Surrogate-model predictions (not calculations).

We ran ML-r2SCAN+rVV10 on the (100) surface of Sr2SnGeS4 [P21/m] and found that its ionization potential is 4.88 eV.
We ran ML-r2SCAN meta-GGA on the CdMg12Ni3Se16 (1 1 0) surface [I-43m] and found that its ionization potential is 5.56 eV.
When the (001) surface of Ag2SO4 [Fddd] is calculated with ML-r2SCAN+rVV10, the ionization potential is 6.25 eV.
When the BaSrGeO4 (0 1 0) surface [P2_12_12_1] is calculated with ML-r2SCAN meta-GGA, the ionization potential is 5.21 eV.
When the Sb2O5 (0 0 1) surface [P4_122] is calculated with ML-r2SCAN meta-GGA, the ionization potential is 7.94 eV.
When the Sr2YCoO5 (2 2 -3) surface [C2/m] is calculated with ML-r2SCAN+U+rVV10, the ionization potential is 4.27 eV.
When the MnFe2Cl8 (1 0 1) surface [Imm2] is calculated with ML-r2SCAN+U, the ionization potential is 7.54 eV.
When the Ba16GeO17 (0 1 1) surface [P1] is calculated with ML-r2SCAN meta-GGA, the ionization potential is 2.44 eV.
When the Rb3AgO (10-10) surface [P6_3/mmc] is calculated with ML-r2SCAN meta-GGA, the ionization potential is 2.71 eV.
We ran ML-r2SCAN meta-GGA on the NdYSc2O6 (0 1 0) surface [Pmn2_1] (remark: 4f levels left out) and found that its ionization potential is 5.96 eV.
When the Ni4O(PO4)2 (0 1 0) surface [P2_1/c] is calculated with ML-r2SCAN+U, the ionization potential is 6.31 eV.
We ran ML-r2SCAN meta-GGA on the (01-1) surface of CaCd2H3Br3O3 [P-1] and found that its ionization potential is 6.93 eV.
We ran ML-r2SCAN meta-GGA on the Bi8YSc7O24 (1 1 2) surface [P-1] and found that its ionization potential is 5.66 eV.
When the TiSiPoO5 (0 0 1) surface [P-1] is calculated with ML-r2SCAN meta-GGA, the ionization potential is 5.02 eV.
When the (100) surface of Ba3SrCd2C6O18 [P-1] is calculated with ML-r2SCAN meta-GGA, the ionization potential is 6.02 eV.
When the MgClF (1 0 1) surface [Pnma] is calculated with ML-r2SCAN meta-GGA, the ionization potential is 8.07 eV.
We ran ML-r2SCAN meta-GGA on the HfSnS2O5 (0 2 1) surface [C2/m] and found that its ionization potential is 5.99 eV.
When the (102) surface of WCrO6 [P21] is calculated with ML-r2SCAN+U, the ionization potential is 8.66 eV.
When the K2NaTcO4 (1 0 0) surface [I-4] is calculated with ML-r2SCAN meta-GGA, the ionization potential is 2.75 eV.
We ran ML-r2SCAN meta-GGA on the La2Be4Zn8O15 (02-21) surface [P-3] and found that its ionization potential is 5.43 eV.
We ran ML-r2SCAN meta-GGA on the YAlSe3 (0 1 0) surface [Pcca] and found that its ionization potential is 6.39 eV.
We ran ML-r2SCAN meta-GGA on the (111) surface of Cs2S [Fm-3m] and found that its ionization potential is 2.57 eV.
When the RbYBi2Se5 (0 0 1) surface [Pnma] is calculated with ML-r2SCAN+rVV10, the ionization potential is 5.58 eV.
When the PtHfO4 (2 1 1) surface [Imma] is calculated with ML-r2SCAN+U+rVV10, the ionization potential is 6.20 eV.
When the (02-21) surface of CsK3Be6Te8 [P-3m1] is calculated with ML-r2SCAN+rVV10, the ionization potential is 4.37 eV.
We ran ML-GGA-PBEsol on the CuHf2N3 (01-12) surface [R-3m] and found that its ionization potential is 4.34 eV.
We ran ML-r2SCAN+rVV10 on the WSeO4 (0 0 1) surface [P2_1] and found that its ionization potential is 6.96 eV.
When the BaY2GaO5 (0 1 1) surface [Pnma] is calculated with ML-r2SCAN meta-GGA, the ionization potential is 3.47 eV.
When the (13-1) surface of AgAu2Gd2InO6 [C2/m] is calculated with ML-r2SCAN meta-GGA, the ionization potential is 5.18 eV.
We ran ML-r2SCAN meta-GGA on the Ni2GeO4 (1 0 0) surface [Fd-3m] and found that its ionization potential is 6.70 eV.
We ran ML-r2SCAN+rVV10 on the PtSiS (10-11) surface [R3m] and found that its ionization potential is 5.59 eV.
We ran ML-r2SCAN+rVV10 on the AgMg2BO4 (0 1 0) surface [Pmn2_1] and found that its ionization potential is 5.18 eV.